Estimates, from a fitted model

# ML-estimated hardness [GPa]; ML-estimated thermal conductivity λ [W/(cm K)]; ML-estimated Debye temperature Θ_D [K]
MgAl6: 1.33, 1.2, 437
Ag$_{7}$P$_{0.8}$Se$_{0.2}$S$_{6}$: 0.89, 0.0030, 163
Zr$_{0.1}$Fe$_{2.9}$Ge: 5.5, 0.10, 398
GaPSe4: 2.35, 0.020, 197
ZrCu$_{3}$: 4.47, 0.31, 311
AlH9C3: 1.53, 0.038, 328
Zr0.1Ta0.9B2: 26.7, 0.68, 670
Sr$_{2}$Zn$_{2}$P$_{3}$ [C2/m, #12]: 4.37, 0.026, 341
Al$_{4}$CoFeScNi: 7.3, 0.14, 520
Cr$_{2}$Ge: 5.5, 0.051, 439
SmMn4Al8: 7.1, 0.12, 485
Dy$_{4}$AsSi$_{3}$: 5.9, 0.11, 345
Re$_{0.7}$W$_{0.3}$C: 22.8, 0.37, 581
Au$_{0.6}$Ga$_{0.4}$ [Fm$\bar{3}$m, #225]: 2.87, 0.36, 172
Al$_{0.8}$Si$_{0.2}$: 3.11, 0.9, 421
Rh$_{0.978}$Ru$_{0.026}$Pt$_{0.0024}$Pd$_{0.0036}$Ni$_{0.006}$As: 7.3, 0.067, 325